Estimates from a network trained on simulations.

monoclinic HfLi2Cs2Te4 (space group #12), temperature: 300 / ML-DFT-r2SCAN / direction-averaged phonon thermal conductivity of the isotopically pure crystal at room temperature from the Boltzmann transport equation with r2SCAN: 0.84 W/m·K
monolayer WSSe (Se side down) on an Os(0001) electrode / ML-r2SCAN+rVV10 / work of adhesion W_adh for rigid separation: 1.15 J m⁻²